formula, space group, functional, specific surface energy [J/m2]
YAgThTe4(1 1 1) surface, "P2/m, No. 10", ML-r²SCAN, 0.30